ML-DFT-r2SCAN gives the molybdenum–yttrium anti-site defect pair in Mo2 Y1 (Fd-3m, #227) (charge: 0) an energy to exchange two nearby atoms of 2.49 eV.
ML-DFT-r2SCAN gives the chlorine–sulfur anti-site defect pair in Cl4 S1 Sm2 (C2/c, #15) (charge: 0) an energy to exchange two nearby atoms of 0.73 eV.
ML-DFT-r2SCAN predicts that the nickel–tantalum anti-site defect pair in F6 Ni2 Ta1 (P-31m, #162) (charge: 0) has an energy to exchange two nearby atoms of 2.04 eV.
ML-DFT-r2SCAN gives the gallium–indium anti-site defect pair in Ga1 In1 P2 (I-42d, #122) (charge: 0) an energy to exchange two nearby atoms of 0.08 eV.
ML-DFT-r2SCAN gives the yttrium–tantalum anti-site defect pair in O9 Ta3 Y1 (Pnma, #62) (charge: 0) an energy to exchange two nearby atoms of 2.95 eV.
ML-DFT-r2SCAN gives the antimony–cadmium anti-site defect pair in Cd1 In1 O1 Sb1 (P4/nmm, #129) (charge: 0) an energy to exchange two nearby atoms of 1.57 eV.
ML-DFT-r2SCAN predicts that the nitrogen–niobium anti-site defect pair in N3 Nb2 (Pnma, #62) (charge: 0) has an energy to exchange two nearby atoms of 9.11 eV.
ML-DFT-r2SCAN gives the strontium–platinum anti-site defect pair in Ni1 Pt1 Sr2 (R3m, #160) (charge: 0) an energy to exchange two nearby atoms of 4.12 eV.
ML-DFT-r2SCAN gives the tantalum–niobium anti-site defect pair in Na2 Nb1 O4 Ta1 (P-3m1, #164) (charge: 0) an energy to exchange two nearby atoms of 0.16 eV.
ML-r2SCAN+rVV10 gives the bismuth–niobium anti-site defect pair in Bi1 Co2 Ga1 Nb2 (I-42d, #122) (charge: 0) an energy to exchange two nearby atoms of 2.72 eV.
ML-DFT-r2SCAN gives the hafnium–potassium anti-site defect pair in Hf3 K2 O8 (P-1, #2) (charge: 0) an energy to exchange two nearby atoms of 3.68 eV.
ML-DFT-r2SCAN gives Ba and Be on each other's sites in Ba9Be3Ga2O21 (Cmc21) (charge: 0) an energy to exchange two nearby atoms of 3.12 eV.
ML-DFT-r2SCAN predicts that the aluminum–tin anti-site defect pair in Al3 Sn1 (P63/mmc, #194) (charge: 0) has an energy to exchange two nearby atoms of 0.23 eV.
ML-DFT-r2SCAN predicts that the magnesium–platinum anti-site defect pair in Hf2 Mg1 Pt8 Si1 Zn1 (Pmm2, #25) (charge: 0) has an energy to exchange two nearby atoms of 1.39 eV.
ML-DFT-r2SCAN predicts that the aluminum–silver anti-site defect pair in Ag2 Al2 Ca1 (I4/mmm, #139) (charge: 0) has an energy to exchange two nearby atoms of 0.16 eV.
ML-DFT-r2SCAN gives Ba and Sc on each other's sites in Ba2Sc2O5 (Pna21) (charge: 0) an energy to exchange two nearby atoms of 2.39 eV.
ML-DFT-r2SCAN predicts that the yttrium–zinc anti-site defect pair in Au2 Y2 Zn1 (P4/mbm, #127) (charge: 0) has an energy to exchange two nearby atoms of 1.40 eV.
ML-r2SCAN+U predicts that the plutonium–potassium anti-site defect pair in K5 O12 Pu3 (P-62m, #189) (charge: 0) has an energy to exchange two nearby atoms of 2.41 eV.
ML-DFT-r2SCAN predicts that the hydrogen–nitrogen anti-site defect pair in H7C3N2O (P-1, #2) (charge: 0) has an energy to exchange two nearby atoms of 0.88 eV.
ML-DFT-r2SCAN predicts that the silver–manganese anti-site defect pair in Ag3 Mn2 (P4132, #213) (charge: 0) has an energy to exchange two nearby atoms of 0.03 eV.
ML-DFT-r2SCAN predicts that Bi and Cr on each other's sites in Cr3Bi (Cmcm) (charge: 0) has an energy to exchange two nearby atoms of 1.97 eV.
ML-DFT-r2SCAN predicts that the boron–aluminum anti-site defect pair in Al3 B1 O6 (P-1, #2) (charge: 0) has an energy to exchange two nearby atoms of 2.63 eV.
ML-DFT-r2SCAN gives the gallium–tellurium anti-site defect pair in Ga1 O6 Sc1 Te1 (P312, #149) (charge: 0) an energy to exchange two nearby atoms of 2.24 eV.
ML-DFT-r2SCAN gives As and Pd on each other's sites in Ba18SnAs2Pd3 (P-31c) (charge: 0) an energy to exchange two nearby atoms of 0.11 eV.